Estimated by a model fitted to DFT

ScNi2(110) [Fd-3m] deposited on Cs2PtCl6(100) [Fm-3m] | estimated r²SCAN+rVV10 (remark: this method failed a lab check: work of separation) | ideal work of separation: 0.6 J/m²